Neural-network predictions (not first-principles results)

With ML-r²SCAN+rVV10, we obtain for amorphous Hf50Ta21Zr21As8 oxide (remark: a learned potential made the glass) a Young's modulus of 126 GPa. Calculations on Co in Ru at 800 K with ML-r2SCAN yield a free energy of segregation to grain boundaries of -0.3 eV. With ML-r²SCAN+rVV10, we obtain for amorphous Al64Mn23Si13 oxide (remark: a learned potential made the glass) a Young's modulus of 115 GPa. Calculations on In0.75Al0.1875Ga0.0625As0.625Sb0.375/InP on InP(001) with ML-HSE06 + SOC (remark: this method failed a lab check) yield an electron barrier from the first layer into the second of 0.0 eV. With ML-r2SCAN, we obtain for the (10-11) surface of Cu6BN in P-3m1 a work function of 4.6 eV. With ML-HSE06, we obtain for Se3Ni3PdAs4 in I4mm a predicted band gap of 0.0 eV. Calculations on InAs(001) with a TaRh3 overlayer with ML-r²SCAN with HSE06 band edges (remark: this method failed a lab check) yield an electron barrier of -0.3 eV. Calculations on the Os(0001)–Si-terminated Ti3SiC2(0001) interface with ML-r²SCAN+rVV10 (remark: this method failed a lab check) yield a work of separation of 4.7 J/m².